Properties predicted by machine learning for materials that may not exist (not calculations):

ML-r²SCAN with HSE06 band edges predicts that a Te-on-Hg antisite defect (TeHg) in ordered Hg0.5Zn0.5Te in P-4m2 (remark: further charges may be stable) has a (+1/0) thermodynamic transition level above the valence band edge of 0.2 eV.

ML-DD-RSH-CAM predicts that N on Zn's site in Zn2TiON2 in P63mc (remark: further charges may be stable) has a (+1/0) thermodynamic transition level above the valence band edge of 1.9 eV.

ML-r²SCAN+rVV10 with HSE06 band edges gives H on Te's site in Cs2CdGeTe4 in Pca21 (remark: further charges may be stable) a (+1/0) thermodynamic transition level above the valence band edge of 0.8 eV.

ML-r²SCAN with HSE06 band edges gives a vacancy on the Ge sublattice (VGe) in BaCa2MgGe2O8 in P-3 (remark: further charges may be stable) a (+1/0) thermodynamic transition level above the valence band edge of 2.1 eV.